Estimates, from a fitted model

# ML-estimated bulk modulus [gigapascals]; ML-estimated Debye temperature [K]; ML-estimated formation enthalpy [eV/atom]
Na2Cd 14.5 167 -0.04
ScPd5Sn 150 299 -0.76
Eu0.9Ba0.1O 102 333 -3.13
Hf3MnAs7 114 322 -0.73
B4Ru 275 805 -0.22
SiNP 179 865 -0.59
W2Ga2C 167 343 -0.10
GdCl3O9 34.2 267 -0.77
O6P 11.3 271 -0.86
Na0.194Li1.746Al1.53Cu0.53 47.2 434 -0.17
MoGdV 91 235 -0.01
Ga0.94Fe0.06N 196 600 -0.69
NbSi0.0398B1.9502 295 850 -0.74
Ba2CeO4 86 325 -3.36
MgFeF5 61 492 -3.09
Sm2CaFe2O7 164 474 -2.92
HgS0.85Se0.15 53 151 -0.24
Ho2HfO5 150 398 -3.90
ytterbium(II) iodide 17.0 120 -1.75
Dy6CrTe2 59 198 -0.72
Eu2Ir 41.5 146 -0.42
Tb3SnN (space group Pm-3m) 93 297 -1.20
BiV2O4 122 367 -2.15
MgVTe2 48.7 234 -0.79
hexagonal La2I (space group P63/mmc, #194) 38.4 155 -0.95
Eu2CaPb2(BiO4)2 53 239 -2.11
cubic Gd2Zr1.8Ti0.2O7 (space group Fd-3m, #227) 167 508 -3.78
Ba3Ir2O7 122 300 -2.07
VMo3S8 62 335 -0.95
Rb2YHO3 42.8 258 -2.35
Ti5Sn 113 353 -0.26
Sr4NiO6 113 406 -2.53